Estimates, from a fitted model

For each compound: ML-estimated elastic modulus [gigapascals]; ML-estimated formation energy [eV per atom]; ML-estimated bulk modulus [GPa]; ML-estimated melting point [K]
SnNi4Tb = 141 -0.44 138 1500
AuGa3 = 71 -0.16 81 560
V0.89Ti0.11 = 110 -0.05 154 2000
SmAl0.15B1.85C2 = 244 -0.50 125 2500
MoC = 546 -0.19 351 2900
Co2Ti5 = 130 -0.22 137 1400
In6V6Tb = 160 -0.16 113 1500
BAu5 = 69 0.16 151 1000
TiNb5N6 (space group Fm-3m) = 429 -1.3 304 2700
Nb2P0.45As0.55C = 335 -0.80 223 2600
Zr0.96Hf0.04B1.97 = 517 -1.1 240 3500
Ba2.97Cu0.03N0.94O0.04Bi = 41.8 -1.0 31.1 1300
ZrLiTaNbHfC5 = 381 -0.76 224 2900
Ga2ScNd2 = 83 -0.61 60 1400
Ta0.39Hf0.61C = 502 -1.0 283 3900
Pt0.9Rh0.1 = 184 0.02 271 1900
Ti0.43Nb0.57Co = 184 -0.29 196 1700
Sn5VTiTaSrHf = 133 -0.39 91 1500
Ce2ClNi9 = 163 -0.47 136 1600
HfLi5 = 19.8 0.05 20.9 600
Mg(NaO)2 = 110 -2.1 75 1600
W0.8Mo0.2C1.007 = 639 -0.22 391 3200
Fe13Si126 = 213 -0.09 119 1200
CdNbNi2O2 = 166 -1.3 155 1400
HfC0.9573N0.0097 = 455 -1.1 246 4200
Zn2SrLi2N2 = 130 -0.56 76 1200
In0.08Al0.72Co6.32W0.88 = 256 -0.08 207 1500
Ni0.43Cu0.57 = 172 -0.01 157 1200
In5Mn8 (space group I-43m) = 106 -0.03 76 1200
Cd3Ti4SrO12 = 224 -2.8 186 1700
Fe0.14Ni0.86 = 221 -0.07 186 1600
BiCoIr = 126 0.10 156 1200